Values estimated by a neural network for known or invented materials (not simulated directly)

We ran ML-DFT (r2SCAN) on ZnAlAsS in Cc and found that its phonon free energy Fph(1000 K) is -331 meV atom⁻¹. When Zn₃MoO₆ in R3 is calculated with ML-DFT (r2SCAN), the phonon free energy Fph(1000 K) is -242 meV atom⁻¹. When Zn₂Ga₄GeTe₆ in P-3 is calculated with ML-r²SCAN+rVV10, the phonon free energy Fph(1000 K) is -470 meV atom⁻¹. When LiFeAcO₃ in P-6 is calculated with ML-r²SCAN+U, the phonon free energy Fph(1000 K) is -265 meV atom⁻¹. When AlInNiSe₄ in P-3m1 is calculated with ML-r²SCAN+rVV10, the phonon free energy Fph(1000 K) is -409 meV atom⁻¹. When CoYGa2O6 in Pmc21 is calculated with ML-DFT (r2SCAN), the phonon free energy Fph(1000 K) is -185 meV atom⁻¹. We ran ML-DFT (r2SCAN) on CaSmCuO3Cl in P4/nmm and found that its phonon free energy Fph(1000 K) is -291 meV atom⁻¹. We ran ML-DFT (r2SCAN) on CaTl₂SiTe₂O₈ in C2/c and found that its phonon free energy Fph(1000 K) is -294 meV atom⁻¹. We ran ML-DFT (r2SCAN) on strontium hexafluorogermanate in Fm-3m and found that its phonon free energy Fph(1000 K) is -309 meV atom⁻¹. When Ti6Si2B in P-62m is calculated with ML-DFT (r2SCAN), the phonon free energy Fph(1000 K) is -243 meV atom⁻¹. We ran ML-DFT (r2SCAN) on Co₃B₃Pt₄ in P-3 and found that its phonon free energy Fph(1000 K) is -328 meV atom⁻¹. We ran ML-r²SCAN+U on NiTe6O13 in R-3 and found that its phonon free energy Fph(1000 K) is -255 meV atom⁻¹. We ran ML-r²SCAN+U on AgTiF₅ in C2/c and found that its phonon free energy Fph(1000 K) is -339 meV atom⁻¹. We ran ML-r²SCAN+rVV10 on SrAcAgTe₂Se in Cmcm and found that its phonon free energy Fph(1000 K) is -536 meV atom⁻¹. When AgBeInSe₃ in Cm is calculated with ML-r²SCAN+rVV10, the phonon free energy Fph(1000 K) is -419 meV atom⁻¹. We ran ML-DFT (r2SCAN) on Ag₃MoS₄ in P-43m and found that its phonon free energy Fph(1000 K) is -437 meV atom⁻¹.